Surrogate-model predictions for known or invented materials (not calculations)

Compound & Symmetry & Functional & Minimum unscreened ħω_p over polarizations [eV] \\
\hline
GaHoPt & Pnma & ML-r2SCAN & 3.53 \\
CuZn16Zr2 & R3m & ML-r2SCAN & 3.80 \\
Na5Ni4Ru & P4/mmm & ML-r2SCAN & 1.61 \\
AgSiTa3 & Cm & ML-r2SCAN & 2.32 \\
Ag2AuS2SiTe2 & Cm & ML-r2SCAN & 1.45 \\
Au4In19Mg13Zn2 & Pmm2 & ML-r2SCAN & 4.80 \\
Cr2Si3 & Pnma & ML-r2SCAN & 1.18 \\
Fe2Rh5Bi4 & Fmmm & ML-r2SCAN & 2.33 \\
YMg10Zr3Ir2 & C2/m & ML-r2SCAN & 2.30 \\
CuHg5Sn4 & P4/mmm & ML-r2SCAN & 6.79 \\
Ta5Se4 & I4/m & ML-r2SCAN & 2.59 \\
YbScIn & P-62m & ML-r2SCAN & 1.13 \\
Al13Ba6Ge14Y6 & P4mm & ML-r2SCAN & 1.18 \\
Al5Ir2Zn4 & C2/m & ML-r2SCAN & 3.29 \\
Cu2Pt8Ta & C2/m & ML-r2SCAN & 2.72 \\
AlCTa3 & Cmcm & ML-r2SCAN & 2.62 \\